Estimates, from a fitted model

For each compound: ML-estimated formation enthalpy per atom [eV/atom]; ML-estimated atomic volume [Å³ per atom]
NaNpSe$_{3}$ -1.4, 26.4
NpP$_{3}$ -0.79, 18.53
K3PaI8 -1.4, 44.0
K$_{4}$O$_{5}$U -2.5, 18.04
O$_{4}$ThZr -4.0, 13.42
B$_{4}$Np -0.57, 10.03
Cl$_{8}$I$_{15}$Np$_{3}$S$_{2}$Sm$_{4}$ -1.6, 35.4
MnO$_{10}$Sr$_{3}$U$_{2}$ -3.3, 14.42
UZnO₄ -2.8, 12.89
Se$_{3}$SrU -1.8, 27.4
U0.81Ce2.19O6 -3.8, 14.00
Tb15ThCd9Rh2 -0.42, 26.8
AcI$_{3}$ -1.9, 40.7
Na$_{2}$Ni$_{3}$O$_{16}$U$_{3}$Y$_{2}$ -2.9, 12.26
Ag$_{12}$HgO$_{16}$U$_{3}$ -1.4, 14.89
Zr$_{0.9}$Th$_{0.1}$Se$_{3}$ (space group #11) -1.3, 24.2
Mg$_{6}$ThY$_{10}$ -0.11, 29.5
Sr2PaBiO6 -2.9, 15.52
Tl3U5 (space group P63/mcm) -0.03, 26.6
AgBr$_{6}$Cs$_{2}$Pu -1.8, 35.9
Ba$_{3}$O$_{6}$U -3.3, 18.19
Se$_{6}$Sn$_{2}$Th (space group #12) -0.9, 27.5
S$_{3}$Th -1.8, 23.3
N$_{4}$Np -0.27, 13.30